These calculated values have been blurred a little, so none is exact

Q: What does approximate HSE06 give for the +3 state of the interstitial B atom in tetragonal ZrO2 (remark: With this defect the whole of the smaller supercell can distort from the tetragonal structure, and fall in r2SCAN by 0.2 eV)?
A: The energy barrier for diffusion (excluding formation) (within the (0 0 1) plane) is 1.28 eV.